# Neural-network predictions

ScTiMn4Ag3 (space group Pm) by ML-DFT-r2SCAN => predicted band gap 0.00 eV
Pd<sub>5</sub>Fe<sub>2</sub>Ge (space group Pbam) by ML-DFT-r2SCAN => predicted band gap 0.00 eV
Ga2Al5 (space group P42/nmc) by ML-DFT-r2SCAN => predicted band gap 0.00 eV
Mg<sub>4</sub>TeO<sub>7</sub> (space group Cmcm) by ML-DFT-r2SCAN => predicted band gap 3.27 eV
Ca<sub>3</sub>Cu<sub>3</sub>Si<sub>3</sub>PdRu (space group P2/m) by ML-DFT-r2SCAN => predicted band gap 0.00 eV
PdMoSe<sub>2</sub>N<sub>2</sub> (space group P-6m2) by ML-optB86b-vdW => predicted band gap 0.00 eV
Ti<sub>3</sub>Ni<sub>4</sub>Ga<sub>2</sub> (space group R-3m) by ML-DFT-r2SCAN => predicted band gap 0.00 eV
Na<sub>4</sub>NbO<sub>5</sub> (space group I4/m) by ML-DFT-r2SCAN => predicted band gap 0.00 eV
LiCa4Mo3O12 (space group Im-3m) by ML-r²SCAN+U => predicted band gap 0.85 eV
LaIn9CuPd (space group P4/mmm) by ML-DFT-r2SCAN => predicted band gap 0.00 eV
Ca2LaIn6Ge12Sb3 (space group Pc) by ML-DFT-r2SCAN => predicted band gap 0.07 eV
Cs<sub>2</sub>ICl (space group R-3m) by ML-r²SCAN+rVV10 => predicted band gap 4.52 eV
YMgLuGe2 (space group Cm) by ML-DFT-r2SCAN => predicted band gap 0.00 eV
Ac<sub>2</sub>Mn<sub>2</sub>O<sub>3</sub>Se<sub>2</sub> (space group I4/mmm) by ML-DFT-r2SCAN => predicted band gap 1.32 eV
Cd<sub>4</sub>SeS<sub>3</sub> (space group P-1) by ML-r²SCAN+rVV10 => predicted band gap 1.32 eV
ZnAs<sub>6</sub>Si<sub>6</sub> (space group Ibam) by ML-DFT-r2SCAN => predicted band gap 0.97 eV